Approximate values from a learned model for known or invented materials (not simulated directly)

## YHfPt2Sb2 (space group P-3)
ML-r2SCAN results
elastic constant C12: 111 GPa

## Sc24NbFe3Sb2Pb6 (space group I-4m2)
ML-r2SCAN results
elastic constant C12: 44 GPa

## Ti5Ni4Zn (space group P4/mmm)
ML-r2SCAN results
elastic constant C12: 117 GPa

## Ca2ZnIr3 (space group P63/mmc)
ML-r2SCAN results
elastic constant C12: 119 GPa

## ZnIn3Fe3As (space group P4/mmm)
ML-r2SCAN results
elastic constant C12: 48 GPa

## Hf3Pd4Zn4 (space group Immm)
ML-r2SCAN results
elastic constant C12: 138 GPa

## La5C2Si (space group I4/mcm)
ML-r2SCAN results
elastic constant C12: 37 GPa

## Ca6CuIn2 (space group P42/mnm)
ML-r2SCAN results
elastic constant C12: 19 GPa

## CaScGa2 (space group P6/mmm)
ML-r2SCAN results
elastic constant C12: 44 GPa

## Mg2RhAl3 (space group R-3m)
ML-r2SCAN results
elastic constant C12: 54 GPa

## Y5Rh2Bi (space group I4/mcm)
ML-r2SCAN results
elastic constant C12: 51 GPa

## Y2P2S3O17 (space group I41/amd)
ML-r2SCAN results
elastic constant C12: 45 GPa